Machine-learned estimates follow: all values approximate what the named method would give, and none is a calculation or measurement. Some random noise has been added.

What does ML-r2SCAN give for the relaxed film-substrate work of separation of the Al(001)/B-ended aluminium diboride-type AlB2(0001) stack with 12.9 atoms/nm² of Zr between the layers (remark: not checked against measurements)? about 3.1 J/m².
Based on ML-r2SCAN, the work of separation (relaxed separated slabs minus the joined interface, per unit area, with the impurity on its preferred side) for the Ag(111)/LaAlO3(10-14) (rhombohedral perovskite structure) stack with Cr at a coverage of 1/3 ML between the layers (remark: not checked against measurements) is estimated at 1.0 J/m².
The ML-r2SCAN functional places the work of separation (relaxed separated slabs minus the joined interface, per unit area, with the impurity on its preferred side) for an interface holding 3.8e14 atoms/cm² of Cl between La(111) and B-ended ZrB2(0001) (aluminium diboride structure) (remark: not checked against measurements) at about 3.3 J/m2.
The ML-r2SCAN+rVV10 number for the interfacial work of separation of a film of Pb(111) on B-ended aluminium diboride-type TaB2(0001) with an amount of C equivalent to 1.14 ML at the interface (remark: this method has passed no lab check, and failed one on pairs that react) is 0.4 J/m².
We report the ML-r2SCAN+rVV10 relaxed work of separation (impurity left on the energetically preferred surface) for the RuAl(110)/Y-ended YB2(11-21) (aluminium diboride structure) stack with S at an areal density of 2.8 nm^-2 between the layers (remark: this method has passed no lab check, and failed one on pairs that react) as 1.8 J/m².
In the ML-r2SCAN+rVV10 description of the Sn(100)-on-Ta-ended ε-Fe2N-type Ta2N(0001) interface carrying an amount of S equivalent to 1.33 ML (remark: this method has passed no lab check, and failed one on pairs that react), the work of separation is 0.7 J/m2.
If ML-r2SCAN is used for the Au(001)/scheelite-type CaWO4(001) interface with B at a coverage of 2/3 ML (remark: not checked against measurements), the resulting relaxed work of separation (impurity left on the energetically preferred surface) is 0.33 J/m².
With ML-r2SCAN, the work of separation (relaxed, with the impurity staying on whichever surface gives the lower energy) for the Ag(111)/TaN(001) (rock salt structure) interface after the addition of C at 0.81 monolayer coverage (remark: not checked against measurements) is about 1.1 J/m2.
The ML-r2SCAN interfacial work of separation for Rh(111) in contact with corundum-type Al2O3(0001) across an interface containing an amount of Cl equivalent to 0.62 ML (remark: not checked against measurements) is 0.4 J/m2.
Note on the Cu(111)/bixbyite-type Y2O3(110) stack with 2/3 ML of H between the layers (remark: this method failed a lab check: a work of adhesion's change between two substrates): separation energy per unit area (after relaxation, impurity kept on the side that minimizes the energy) with ML-r2SCAN+rVV10 is about 1.0 J/m².
ML-r2SCAN relaxed adhesion energy (work per area to split the interface, minimized over which surface keeps the impurity) for Rh(111) on OsO2(101) (rutile structure) with 4.1e14 atoms/cm² of F between them (remark: not checked against measurements): 0.9 J/m².
The short answer is that the ML-r2SCAN+rVV10 relaxed work of separation for the Pd(001)-on-Sr-ended SrSnO3(010) (orthorhombic perovskite structure) interface carrying N at an areal density of 3.1 nm^-2 (remark: this method failed a lab check: a work of adhesion's change between two substrates) is 0.9 J/m².
We report the ML-r2SCAN+rVV10 work of separation (relaxed, with the impurity staying on whichever surface gives the lower energy) for Sn(100) on rock salt-type VN(001) with 11.9 Si atoms per square nanometre between them (remark: this method has passed no lab check, and failed one on pairs that react) as about 1.29 J/m2.
